Surrogate-model predictions

estimated r2SCAN+rVV10 run on cubic RuAl (110) covered by tetragonal Hf2Si (001) finished: interfacial work of separation = 4.57 J/m²
estimated r2SCAN+rVV10 run on orthorhombic YF3 (111) covered by orthorhombic HfSi (110) (remark: this method failed a lab check: work of separation) finished: interfacial work of separation = 0.95 J/m²
estimated r2SCAN+rVV10 run on NiAl(110) on HfO2(110) (polar orthorhombic hafnia structure) (remark: this method failed a lab check: a work of adhesion's change between two substrates) finished: interfacial work of separation = 1.74 J/m²
estimated r2SCAN+rVV10 run on tetragonal Mo5Si3 (110) covered by cubic Cu3Au (100) finished: interfacial work of separation = 3.77 J/m²
estimated r2SCAN+rVV10 run on hexagonal Mo2GaC (0001) covered by orthorhombic Ti6Ge5 (010) finished: interfacial work of separation = 4.29 J/m²
estimated r2SCAN+rVV10 run on Im-3m Nb(100) on I4/mcm Cr5B3(001) finished: interfacial work of separation = 4.96 J/m²
estimated r2SCAN+rVV10 run on F-43m ZnTe(111)A on Fm-3m SnTe(111) finished: interfacial work of separation = 0.49 J/m²
estimated r2SCAN+rVV10 run on trigonal Sc2C (0001) covered by hexagonal NiSb (10-10) finished: interfacial work of separation = 2.38 J/m²
estimated r2SCAN+rVV10 run on hexagonal YCu5 (10-10) covered by TaN (11-20) [P-6m2] finished: interfacial work of separation = 3.8 J/m²
estimated r2SCAN+rVV10 run on tetragonal CsAuCl3 (112) covered by monoclinic Ta6S (10-1) (remark: this method failed a lab check: work of separation) finished: interfacial work of separation = 2.4 J/m²
estimated r2SCAN+rVV10 run on monoclinic As2S3 (010) covered by cubic TiN (100) (remark: this method failed a lab check: work of separation) finished: interfacial work of separation = 0.72 J/m²
estimated r2SCAN+rVV10 run on cubic RbBr (100) covered by fcc Rh (111) (remark: this method failed a lab check: work of separation) finished: interfacial work of separation = 0.51 J/m²